Within ML-r2SCAN meta-GGA, a dilute Cu solute in Ru (P63/mmc) is found to have a heat of solution ΔH_sol from the pure element of 0.90 eV.
A dilute S solute in C (P6_3/mmc) was studied in ML-r2SCAN+rVV10, where its heat of solution ΔH_sol from the pure element equals 4.54 eV.
Within ML-r2SCAN meta-GGA, a dilute Sr solute in Ir (Fm-3m) is found to have a heat of solution ΔH_sol from the pure element of 3.53 eV.
A dilute W solute in Bi (C2/m) was studied in ML-r2SCAN+rVV10, where its heat of solution ΔH_sol from the pure element equals 3.55 eV.
Within ML-r2SCAN meta-GGA, a dilute Y solute in Ca (Im-3m) is found to have a heat of solution ΔH_sol from the pure element of 0.77 eV.
Within ML-r2SCAN meta-GGA, a dilute Sb solute in Ti (P63/mmc) is found to have a heat of solution ΔH_sol from the pure element of -1.33 eV.
Within ML-r2SCAN+rVV10, dilute Ga on a lattice site (Ga_Sb) in Sb (Cmce) is found to have a heat of solution ΔH_sol from the pure element of 0.13 eV.
A dilute Mn solute in Pt (Fm-3m) was studied in ML-r2SCAN meta-GGA, where its heat of solution ΔH_sol from the pure element equals -2.15 eV.